Estimates, from a fitted model

Columns: ML-estimated energy gap [eV]; ML-estimated polycrystalline Young's modulus [GPa]
C1 O5 Tl3, 2.68, 35.2
Cu1.8Co0.2O, 2.33, 36.3
O10 Sb3 Sc1, 3.67, 224
Si0.04Sn0.96Bi2S5, 1.26, 47.7
Bi0.19Y0.81VTe4, 0.17, 43.3
LiLu4TcH6O3, 1.95, 149
Cs1.8Rb0.2PtBr6, 1.82, 16.1
Ce0.9Er0.1S1.9, 1.71, 95
LaOCl0.75Br0.25, 5.49, 95
Ni0.95Co0.05Se2 [Pnnm], 0.34, 100
MnSb1.8Se0.2Te4, 0.25, 40.7
Pr2Sn3N6, 1.66, 223
Hg1 O4 Yb2, 3.87, 121
Al0.9Ga0.1As0.19Sb0.81, 1.47, 78
Ba0.1La0.9N0.94, 1.51, 124
Zn1.67Cd1.33P2, 1.01, 77